At the ML-r2SCAN+rVV10 level, Co₂InSe₃ (P3̄m1, No. 164) shows an ε″ (interband, 0.5 eV) of 36.5.

At the ML-r2SCAN meta-GGA level, Y₆Pd₅Pt (Immm, No. 71) shows an ε″ (interband, 0.5 eV) of 12.9.

At the ML-r2SCAN meta-GGA level, Ta₃NbRu₂ (Cmmm, No. 65) shows an ε″ (interband, 0.5 eV) of 60.

According to ML-r2SCAN meta-GGA, BaAgAuBi₂ (P2₁/m, No. 11) has an ε″ (interband, 0.5 eV) of 47.

At the ML-r2SCAN meta-GGA level, Ga₄Fe₈Ag₃Pd₆Pt₆ (Pmma, No. 51) shows an ε″ (interband, 0.5 eV) of 80.

At the ML-r2SCAN meta-GGA level, CaYNi₄ (F4̄3m, No. 216) shows an ε″ (interband, 0.5 eV) of 62.

At the ML-r2SCAN meta-GGA level, Au₅Zn₂Sn (I4/mmm, No. 139) shows an ε″ (interband, 0.5 eV) of 90.

At the ML-r2SCAN meta-GGA level, MgPbAlTi (R3m) shows an ε″ (interband, 0.5 eV) of 25.3.

At the ML-r2SCAN meta-GGA level, Sr₂BaSi₂ (Immm, No. 71) shows an ε″ (interband, 0.5 eV) of 7.0.

At the ML-r2SCAN meta-GGA level, Y₈CuP₅S₃ (P6₃/mmc, No. 194) shows an ε″ (interband, 0.5 eV) of 28.8.

According to ML-r2SCAN meta-GGA, TiCu₂Pt₂Rh (R3̄m, No. 166) has an ε″ (interband, 0.5 eV) of 58.

According to ML-r2SCAN meta-GGA, Sc₆SnSe₂Te₃ (C2/m, No. 12) has an ε″ (interband, 0.5 eV) of 27.6.

At the ML-r2SCAN meta-GGA level, Ca₇Cu₃Si₃SnPt₂ (Pmmm, No. 47) shows an ε″ (interband, 0.5 eV) of 23.3.

According to ML-r2SCAN meta-GGA, Li₃Sr₂Sn₅ (Ibam, No. 72) has an ε″ (interband, 0.5 eV) of 34.4.

According to ML-r2SCAN meta-GGA, Pd₃SbTe (Pmc2₁, No. 26) has an ε″ (interband, 0.5 eV) of 79.

At the ML-r2SCAN meta-GGA level, Al₂Ag₁₂PdAu (P6̄m2, No. 187) shows an ε″ (interband, 0.5 eV) of 114.

According to ML-r2SCAN meta-GGA, Ba₄CoRhAu₈ (R3̄m, No. 166) has an ε″ (interband, 0.5 eV) of 38.1.

According to ML-r2SCAN meta-GGA, Ni₄Sb₃S₅ (R3, No. 146) has an ε″ (interband, 0.5 eV) of 46.

According to ML-r2SCAN meta-GGA, NbV₂W₃ (C2/m, No. 12) has an ε″ (interband, 0.5 eV) of 81.

At the ML-r2SCAN meta-GGA level, Fe₄Zn₈Sr (I4/mmm, No. 139) shows an ε″ (interband, 0.5 eV) of 71.

According to ML-r2SCAN meta-GGA, Mg₂Pd₈In (C2/m, No. 12) has an ε″ (interband, 0.5 eV) of 64.

According to ML-r2SCAN meta-GGA, La₈PdIn₂ (Immm, No. 71) has an ε″ (interband, 0.5 eV) of 87.

According to ML-r2SCAN+rVV10, Cu3ZrSe3 (R-3) has an ε″ (interband, 0.5 eV) of 10.2.

According to ML-r2SCAN meta-GGA, La₂Pt₂H (P4/mbm, No. 127) has an ε″ (interband, 0.5 eV) of 52.